Calculated results with some random noise added

K_int [+1] in Cu2O (space group Pn-3m) (cuprite) was studied in approximate r2SCAN, where its migration barrier (in all three dimensions) equals 0.17 eV.
Within approximate r2SCAN, Ag atom at an interstitial site in the 0 charge state in HfSiO4 (space group I41/amd) (zircon-type, unpaired electrons: 1) is found to have a kinetic barrier to long-range diffusion (along [0 0 1]) of 0.5 eV.
Mobile interstitial S in the -2 charge state in zircon, ZrSiO4 was studied in approximate HSE06 (remark: In r2SCAN a form with the displaced host atom further from the guest, or the host further rearranged, lies up to 0.7 eV below the lowest compact form), where its migration barrier (along [0 0 1]) equals 0.12 eV.
Migration of interstitial B in TiC (space group Fm-3m) (rock-salt) was studied in approximate r2SCAN, where its energy barrier for diffusion (excluding formation) (in all three dimensions) equals 1.41 eV.